Q: What does ML-r²SCAN give for rhombohedral TiBi₇ (R3̄m)?
A: The K_0 is 29.8 GPa.

Q: What does ML-r2SCAN+rVV10 give for a CaCd₂As₂(0001)/MgO(100) junction (remark: this method failed a lab check)?
A: The work of separation per unit area is 0.56 J m⁻².

Q: What does ML-r²SCAN give for tetragonal MnAl (P4/mmm)?
A: The G is 81 GPa.

Q: What does ML-r2SCAN+rVV10 with HSE06 band edges give for the GdScO₃(110)/GeF₂(100) heterointerface (remark: 4f levels left out)?
A: The valence band lineup (GdScO₃ measured from GeF₂) is -0.69 eV.

Q: What does ML-r²SCAN give for As solute in Ni at 600 K?
A: The free energy of solute segregation to grain boundaries is -0.63 eV.

Task: estimate the ML-r2SCAN+U+rVV10 result for monoclinic Ca₅Fe₅P₂N₃ (C2/m) (remark: without LO-TO splitting).
Answer: top zone-centre optical mode 724 cm⁻¹

Q: What does ML-r²SCAN give for orthorhombic PtGe₂O₆ (Pbcn)?
A: The formation enthalpy is -1.39 eV atom⁻¹.

Task: estimate the ML-r2SCAN with HSE06's shift result for a-Al₀.₄₃K₀.₂₄Si₀.₂₄Ca₀.₀₉O₁.₃₃ (remark: a learned potential made the glass; this method failed a lab check).
Answer: estimated E_g (Tauc) 5.63 eV